Neural-network predictions for real and hypothetical materials (not first-principles results)

We ran ML-HSE06 with spin–orbit coupling on the Al$_{0.3125}$Ga$_{0.6875}$As$_{0.4375}$P$_{0.5625}$–GaAs heterointerface on In$_{0.3125}$Ga$_{0.6875}$P(001) and found that its predicted second layer's gap is 1.38 eV.
We ran ML-HSE06 with spin–orbit coupling on the In$_{0.0625}$Ga$_{0.9375}$As$_{0.75}$P$_{0.25}$–Cd$_{0.375}$Mg$_{0.625}$S heterointerface on GaAs(001) and found that its predicted second layer's gap is 3.38 eV.